Approximate values from a learned model for materials that may not exist (not first-principles results)

Q: What does ML-DFT-PBEsol give for the Ti-Pb compound TiPb₂ (space group Cmcm, No. 63)?
A: The energy of formation is -0.06 eV per atom.

Task: estimate the ML-HSE06+SOC result for the AlₓGa₁₋ₓAs (x = 0.25)/GaAs heterojunction (substrate: Si₀.₀₆₂₅Ge₀.₉₃₇₅(110)) (remark: this method failed a lab check).
Answer: hole barrier from the first layer into the second -0.14 eV

Q: What does ML-DFT (r2SCAN) give for Ca2Ga15Cu (space group F-43m)?
A: The plasma frequency is 4.34 eV.

Q: What does ML-DFT (r2SCAN) give for the (211) face of V-Cr-Ru compound V₅CrRu₄ (space group P4/mmm, No. 123)?
A: The surface energy is 2.84 J/m².

Q: What does ML-r²SCAN+rVV10 give for the 3C-Ag(111)/monoclinic Nb₂O₅(100) interface (remark: this method failed a lab check)?
A: The work of separation is 0.68 J/m².

Task: estimate the ML-DFT (r2SCAN) result for VCrMoIr8 (space group F-43m).
Answer: energy of formation -0.34 eV per atom

Task: estimate the ML-DFT (r2SCAN) result for the Nb-Mn-Co compound NbMn₃Co₄ (space group P4/mmm, No. 123).
Answer: bulk modulus 184 GPa

Q: What does ML-DFT (r2SCAN) give for a-MgO-SiO₂-Al₂O₃ (molar ratio 71:21.5:7.5) (remark: a learned potential made the glass)?
A: The formation energy is -2.92 eV/atom.

Q: What does ML-DFT (r2SCAN) give for HfTiV4Cu10O24 (space group Pn-3)?
A: The shear modulus is 60 GPa.

Q: What does ML-DFT (r2SCAN) give for Be/Sr site exchange in strontium beryllium fluoride SrBeF₄ (space group Cmcm, No. 63) (charge: 0)?
A: The energy to exchange two nearby atoms is 4.34 eV.

Q: What does ML-DFT-PBEsol give for Os₃TiMg₆Li₁₅O₂₆ (space group Cmc2₁, No. 36)?
A: The electronic permittivity is 6.66.

Task: estimate the ML-r²SCAN+rVV10 with HSE06 band edges result for P4/mmm MnPd(101) on Pnma SrV2O6(101) (remark: this method failed a lab check).
Answer: electron barrier 0.58 eV

Q: What does ML-DFT-PBEsol give for PtNiCuGa₆Sc₂ (space group P6̄m2, No. 187)?
A: The estimated band gap is 0.00 eV.

Task: estimate the ML-DFT (r2SCAN) result for the platinum aluminum rhodium oxide PtAlRhO₆ (space group P3̄1c, No. 163).
Answer: shear modulus 112 GPa

Task: estimate the ML-DFT (r2SCAN) result for a-Sc₀.₇₃La₀.₂₇O₀.₇₂N₀.₅₂ (remark: a learned potential made the glass).
Answer: static dielectric constant 25.6

Q: What does ML-DFT (r2SCAN) give for AlSi/HfO₂, interfacial oxygen 7 nm⁻² (remark: a learned potential made the glass; this method failed a lab check)?
A: The effective work function is 3.59 eV.

Q: What does ML-DFT (r2SCAN) give for the (011) face of Hf-V-Pd compound HfVPd₂ (space group Pmm2, No. 25)?
A: The surface energy is 1.93 J/m².

Q: What does ML-r²SCAN with HSE06's shift give for amorphous As30Ga14S56 (remark: a learned potential made the glass; this method failed a lab check)?
A: The estimated Tauc gap is 1.83 eV.

Q: What does ML-r²SCAN and r²SCAN+rVV10 give for the silver tantalum vanadium sulfide Ag₆TaVS₈ (space group P4̄m2, No. 115)?
A: The static permittivity is 5.31.

Q: What does ML-PBEsol+U, on the structure from r²SCAN+U give for AsRuO₄ (space group P2₁/c, No. 14)?
A: The electronic permittivity is 9.8.

Q: What does ML-r²SCAN with HSE06's shift give for a-SiO₂-HfO₂-ZrO₂ (34 mol% HfO₂ and 23 mol% ZrO₂, balance SiO₂) (remark: a learned potential made the glass; this method failed a lab check)?
A: The estimated Tauc gap is 5.64 eV.

Q: What does ML-DFT (r2SCAN) give for the Ca-Y-Cu compound CaY₄Cu₅ (space group P4/mmm, No. 123)?
A: The estimated band gap is 0.00 eV.

Q: What does ML-r²SCAN with HSE06 band edges give for a MoSi₂/CdSe(101̄0) Schottky junction (remark: this method failed a lab check)?
A: The electron barrier is -0.07 eV.

Q: What does ML-DFT (r2SCAN) give for the (001) surface of Zr10MnAs5 (space group I422)?
A: The adsorption energy of O by r2SCAN is -3.37 eV.

Task: estimate the ML-r²SCAN, quasi-harmonic to first order result for the Hf-Zr-Li compound HfZrLi₂ (space group P1, No. 1).
Answer: mean linear thermal expansion at 300 K by r2SCAN 16.2 10⁻⁶/K

Q: What does ML-DFT (r2SCAN) give for SiO₂/HfO₂ (amorphous, oxide dipole layer with Po/Ti = 50/50) (remark: a learned potential made the glass; this method failed a lab check; the HfO2 is largely crystalline)?
A: The threshold shift is -0.741 V.

Task: estimate the ML-r²SCAN+rVV10 result for a-Al₀.₅₂Hf₀.₄Si₀.₀₈O₀.₇N₀.₇ (remark: a learned potential made the glass).
Answer: density 6.35 g/cm³

Q: What does ML-DFT (r2SCAN) give for the Ti-Fe-Pt-Au compound Ti₆Fe₈Pt₃Au₃ (space group Cccm, No. 66)?
A: The plasma frequency is 2.97 eV.

Task: estimate the ML-r²SCAN with HSE06's shift result for a-TeO₂-HfO₂ (29 mol% HfO₂, balance TeO₂) (remark: a learned potential made the glass; this method failed a lab check).
Answer: estimated Tauc gap 3.72 eV

Q: What does ML-DFT (r2SCAN) give for Fe₇₀Nb₁₂Si₁₀B₈ amorphous alloy (remark: a learned potential made the glass; the modulus is about 15% above a fully relaxed glass's)?
A: The Young's modulus is 153 GPa.

Task: estimate the ML-DFT (r2SCAN) result for Ga6VO4(PO4)5 (space group Pm).
Answer: energy of formation -2.30 eV per atom

Task: estimate the ML-hybrid DFT (HSE06) result for CaCoSn (space group Imm2).
Answer: estimated band gap 0.00 eV